A fitted model's guesses (not simulated directly):

[ML-DFT (r2SCAN)] tetragonal SrBi2O4 in I4/mmm, at 300 K: volumetric heat capacity at constant volume = 2.05 MJ/(m³ K)
[ML-DFT (r2SCAN)] Cu3Ge3BiSe3S3 in P1, at 300 K: volumetric heat capacity at constant volume = 1.77 MJ/(m³ K)